Estimates, from a fitted model

Table. ML-estimated elastic stiffness constant C44 [GPa].
La$_{0.97}$Y$_{0.03}$ [Im$\bar{3}$m], 15.5
GaO, 33.7
Ni$_{0.6}$Au$_{0.4}$, 77
EuP6Se10, 13.7
CaGd$_2$, 19.6
Cu$_2$HfP$_5$, 57
CsCl$_{0.04}$Br$_{0.96}$, 8.2
LiBrO3, 18.0
Sc0.6Zr0.4, 34.3
Ca$_{0.3}$Sr$_{0.7}$WO$_4$, 34.0
TlIn0.4Ga0.6Se2, 12.5
Ge$_{0.95}$Ga$_{0.05}$, 46.0
Cl$_4$CsMnRb, 6.0
Ca$_{0.13}$Lu$_{0.87}$, 26.5
NaRb2BiCl6, 9.5
AsF$_7$Zn, 22.1
Na$_2$O$_2$Sr [P$\bar{3}$m1], 45.2
B$_2$Co, 146
Co$_2$In, 50
K3LiCr2O8, 13.3
BiPdTm, 48.0
Mn$_2$O$_7$Pb$_2$, 72
Bi$_2$O$_9$Si$_3$ [P6$_3$/m], 40.7
As$_7$TbTe$_9$, 25.6
Fe$_{0.44}$Mg$_{0.56}$O, 98
Bi$_2$MnO$_4$, 28.3
Eu$_{0.25}$Ho$_{0.75}$, 22.5
In$_3$Mn, 29.1
Br$_2$F$_{13}$K$_3$, 7.7
C$_2$Dy$_2$Ir$_2$O$_9$, 38.7
Fe$_5$Ge$_2$ [R$\bar{3}$m], 50.1
B$_{4.222}$C$_{0.2}$O$_{0.8}$, 178